Machine-learning estimates for possibly hypothetical materials (not calculations):

Calculations on Sc₈CoPd₄Pt₃ in #166 with ML-DFT (r2SCAN) yield a speed of sound (longitudinal) of 4.7 km s⁻¹.